{"formula": "Ba2PdZn5", "sg": "Cmcm", "xc": "ML-r2SCAN", "width of hyperbolic range [eV]": 0.000}
{"formula": "indium bismuth telluride In2BiTe", "sg": "R-3m", "xc": "ML-r2SCAN+rVV10", "width of hyperbolic range [eV]": 0.000}
{"formula": "Mg-Co-Ni-Ir compound Mg2CoNiIr2", "sg": "I4/mmm", "xc": "ML-r2SCAN", "width of hyperbolic range [eV]": 0.000}
{"formula": "Ti-Nb-V compound Ti4Nb3V4", "sg": "C2/m", "xc": "ML-r2SCAN", "width of hyperbolic range [eV]": 0.000}